These calculated values have been blurred a little, so none is exact.

The table lists the approximate HSE06 hybrid DFT transfer energy from bulk Si to bulk Ge for In_Ge or In_Si at the Ge/Si(001) interface (sheet concentration of 1.69×10¹⁴ atoms/cm²) as -0.7 eV.
For Al in place of Ge or Si at the interface of Ge on Si(110) (1.59×10¹⁴ per cm²), the transfer energy from bulk Si to bulk Ge at the approximate r2SCAN meta-GGA level of theory is about -0.6 eV.
Next is Mg in place of Ge or Si at the interface of Si0.5Ge0.5 on Si(111) (1.95×10¹⁴ per cm²) (remark: the alloy is an ordered stand-in), where approximate HSE06 hybrid DFT puts the E(impurity in Si0.5Ge0.5) − E(impurity in Si) at about -0.7 eV.
In approximate HSE06 hybrid DFT, the E(impurity in Si0.5Ge0.5) − E(impurity in Si) associated with an interstitial Li atom at the Si0.5Ge0.5-on-Si(110) interface (sheet concentration of 1.19×10¹⁴ atoms/cm²) (remark: the alloy is an ordered stand-in) is 0.0 eV.
Turning to tellurium substituted for arsenic at the interface of In0.5Al0.5As grown on In0.5Ga0.5As(001) (sheet concentration of 1.44×10¹⁴ atoms/cm²), the approximate r2SCAN meta-GGA partitioning energy (bulk In0.5Al0.5As minus bulk In0.5Ga0.5As) amounts to 0.40 eV.
Approximate HSE06 hybrid DFT puts the E(impurity in Si0.5Ge0.5) − E(impurity in Si) for an interfacial As_Ge or As_Si defect in the Si0.5Ge0.5/Si(111) heterostructure (sheet concentration of 1.95×10¹⁴ atoms/cm²) (remark: the alloy is an ordered stand-in) at about 0.06 eV.
For the partitioning energy (bulk Si minus bulk Si0.75Ge0.25) of Te in place of Ge or Si at the interface of Si on Si0.75Ge0.25(001) (1.66×10¹⁴ per cm²) (remark: the alloy is an ordered stand-in), approximate r2SCAN meta-GGA yields about -0.01 eV.
For interstitial Cu at the In0.5Ga0.5P/GaAs(001) interface (sheet concentration of 1.56×10¹⁴ atoms/cm²), we find the approximate r2SCAN meta-GGA partitioning energy (bulk In0.5Ga0.5P minus bulk GaAs) to be about -0.3 eV.
Note that the approximate HSE06 hybrid DFT E(impurity in Si0.5Ge0.5) − E(impurity in Si) for an interfacial Pb_Ge or Pb_Si defect in the Si0.5Ge0.5/Si(111) heterostructure (sheet concentration of 1.95×10¹⁴ atoms/cm²) (remark: the alloy is an ordered stand-in) is -0.01 eV.
